According to ML-r2SCAN+U, barium cobalt fluoride (BaCo3F8) (space group C222) has a predicted energy band gap of 3.85 eV.
According to ML-r2SCAN+rVV10 with HSE06 band edges, rhombohedral InSe(0001) contacted by YH2(111) (remark: this method failed a lab check) has an electron barrier height of 0.14 eV.